Estimates for ideal, clean interfaces

- CuAu(001) (P4/mmm) grown on TiSi(110) (Pnma): ML-estimated r²SCAN+rVV10 work of separation per unit area 3.45 J m⁻²
- Nb(110) (Im$\bar{3}$m) grown on NiO(100) (Fm$\bar{3}$m): ML-estimated r²SCAN+rVV10 (remark: this method failed a lab check: work of separation) work of separation per unit area 1.4 J m⁻²
- VP(10$\bar{1}$0) (P6$_{3}$/mmc) grown on Ti$_{3}$O(10$\bar{1}$1) (P$\bar{3}$1c): ML-estimated r²SCAN+rVV10 work of separation per unit area 3.44 J m⁻²
- Fm-3m Co(111) on P42/mnm GeO2(110): ML-estimated r²SCAN+rVV10 (remark: this method failed a lab check: work of separation) work of separation per unit area 1.36 J m⁻²
- Fm-3m Pb(110) on F-43m CdSe(110): ML-estimated r²SCAN+rVV10 (remark: this method failed a lab check: work of separation) work of separation per unit area 0.53 J m⁻²
- NbAs(001) (I4$_{1}$md) grown on MgCu$_{2}$(100) (Fd$\bar{3}$m): ML-estimated r²SCAN+rVV10 work of separation per unit area 3.51 J m⁻²
- Mo$_{3}$Ge(100) (Pm$\bar{3}$n) grown on NbGe$_{2}$(10$\bar{1}$0) (P6$_{2}$22): ML-estimated r²SCAN+rVV10 work of separation per unit area 4.14 J m⁻²
- Th(111) (Fm$\bar{3}$m) grown on ErAs(100) (Fm$\bar{3}$m): ML-estimated r²SCAN+rVV10 work of separation per unit area 1.82 J m⁻²
- NbSe$_{2}$(0001) (P6$_{3}$/mmc) grown on Ni$_{3}$Se$_{2}$(10$\bar{1}$1) (R32): ML-estimated r²SCAN+rVV10 work of separation per unit area 0.69 J m⁻²
- NdGa$_{2}$(0001) (P6/mmm) grown on Cu(100) (Fm$\bar{3}$m): ML-estimated r²SCAN+rVV10 work of separation per unit area 2.7 J m⁻²
- Cmcm TiSi2(001) on Pnma BaI2(001): ML-estimated r²SCAN+rVV10 (remark: this method failed a lab check: work of separation) work of separation per unit area 0.39 J m⁻²
- Ni(111) (Fm$\bar{3}$m) grown on ZrO$_{2}$(110) (Fm$\bar{3}$m): ML-estimated r²SCAN+rVV10 (remark: this method failed a lab check: work of separation) work of separation per unit area 1.47 J m⁻²
- Ca(001)/Li$_{2}$O(110) stack: ML-estimated r²SCAN+rVV10 (remark: this method failed a lab check: a work of adhesion's change between two substrates) interface separation energy 0.76 J m⁻²
- Au(001) on Nb-ended NbB2(0001) (aluminium diboride structure): ML-estimated r²SCAN+rVV10 (remark: this method has passed no lab check, and failed one on pairs that react) interface separation energy 4.31 J m⁻²
- V$_{3}$B$_{4}$(110) (Immm) grown on Ni$_{3}$N(0001) (P6$_{3}$22): ML-estimated r²SCAN+rVV10 work of separation per unit area 4.59 J m⁻²
- FePd(101) (P4/mmm) grown on SrS(100) (Fm$\bar{3}$m): ML-estimated r²SCAN+rVV10 (remark: this method failed a lab check: work of separation) work of separation per unit area 1 J m⁻²
- Ni$_{2}$Si(001) (Pnma) grown on CdAs$_{2}$O$_{6}$(10$\bar{1}$0) (P$\bar{3}$1m): ML-estimated r²SCAN+rVV10 (remark: this method failed a lab check: work of separation) work of separation per unit area 3.08 J m⁻²
- MoO$_{2}$(101) (P4$_{2}$/mnm) grown on LiPb(01$\bar{1}$2) (R$\bar{3}$m): ML-estimated r²SCAN+rVV10 work of separation per unit area 1.74 J m⁻²
- ThP(100) (Fm$\bar{3}$m) grown on TiSe$_{2}$(0001) (P$\bar{3}$m1): ML-estimated r²SCAN+rVV10 work of separation per unit area 1.22 J m⁻²
- Si$_{3}$N$_{4}$(0001) (P6$_{3}$/m) grown on SmSI(0001) (R$\bar{3}$m): ML-estimated r²SCAN+rVV10 work of separation per unit area 0.56 J m⁻²
- Na(110)/GaN(10$\bar{1}$0) stack: ML-estimated r²SCAN+rVV10 (remark: this method failed its lab check) interface separation energy 1.07 J m⁻²
- Na(110) (Im$\bar{3}$m) grown on YPt$_{3}$(110) (Pm$\bar{3}$m): ML-estimated r²SCAN+rVV10 work of separation per unit area 2.23 J m⁻²
- tetragonal Cu2ZnGeS4 (001) with a hexagonal LiPd (0001) overlayer: ML-estimated r²SCAN+rVV10 (remark: this method failed a lab check: work of separation) work of separation per unit area 1.96 J m⁻²
- Pm-3m KMgH3(110) on Pbam Bi2Al4O9(010): ML-estimated r²SCAN+rVV10 work of separation per unit area 0.58 J m⁻²